Surrogate-model predictions

When interstitial Na next to interstitial vanadium (V, which isn't a vacancy) in zinc-blende InP (space group F-43m) is calculated with ML-predicted HSE06 hybrid DFT (remark: shallow levels aren't counted), the (3+/2+) triple donor level below the conduction band is 0.99 eV.

We ran ML-HSE06 hybrid DFT on Fe<sub>i</sub>-Si<sub>Zr</sub> in monoclinic ZrO<sub>2</sub> (space group P2<sub>1</sub>/c) (remark: shallow levels aren't counted) and found that its (2+/+) double donor level below the conduction band is 2.75 eV.

When Co<sub>i</sub>-Sn<sub>Al</sub> in 2H-AlN is calculated with ML-predicted HSE06 hybrid DFT (remark: shallow levels aren't counted), the (0/-) acceptor level below the conduction band is 0.67 eV.

When V<sub>Ti</sub>-Ge<sub>Ti</sub> in rutile TiO<sub>2</sub> is calculated with ML-estimated HSE06 hybrid DFT (remark: shallow levels aren't counted), the (0/4-) transition level below the conduction band is 2.29 eV.

When Fe<sub>Ga</sub>-B<sub>In</sub> in InGaZnO<sub>4</sub> (space group P2/m) (ordered alloy) is calculated with estimated HSE06 hybrid DFT (remark: shallow levels aren't counted), the (0/-) acceptor level below the conduction band is 0.28 eV.

We ran ML-HSE06 hybrid DFT on Zr<sub>Zn</sub>-Zr<sub>Zn</sub> in zincite (ZnO) (remark: shallow levels aren't counted) and found that its (4+/3+) transition level below the conduction band is 0.54 eV.

When Ge<sub>Ga</sub>-F<sub>P</sub> in 3C-GaP is calculated with ML-predicted HSE06 hybrid DFT (remark: shallow levels aren't counted), the (+/-) transition level below the conduction band is 0.72 eV.

We ran ML-HSE06 hybrid DFT on S<sub>C</sub>-In<sub>C</sub> in 4H-SiC (remark: shallow levels aren't counted) and found that its (2+/+) double donor level below the conduction band is 2.29 eV.

When Ni<sub>i</sub>-V<sub>Si</sub> in c-Si is calculated with surrogate HSE06 hybrid DFT (remark: shallow levels aren't counted), the (0/-) acceptor level below the conduction band is 0.57 eV.

We ran estimated HSE06 hybrid DFT on K<sub>i</sub>-Ge<sub>Ga</sub> in β-Ga<sub>2</sub>O<sub>3</sub> (remark: shallow levels aren't counted) and found that its (2+/0) transition level below the conduction band is 0.09 eV.

When O<sub>i</sub>-Zn<sub>La</sub> in rhombohedral perovskite LaAlO<sub>3</sub> is calculated with ML-estimated HSE06 hybrid DFT (remark: shallow levels aren't counted), the (-/3-) transition level below the conduction band is 2.08 eV.

When V<sub>O</sub>-Cu<sub>Y</sub> in C-type Y<sub>2</sub>O<sub>3</sub> is calculated with ML-estimated HSE06 hybrid DFT (remark: shallow levels aren't counted), the (2+/+) double donor level below the conduction band is 4.68 eV.